Crystal, Symmetry, Method, Universal anisotropy index A^U
YZr2Sb2, "P4/mbm, tetragonal", ML-r2SCAN+rVV10, 0.29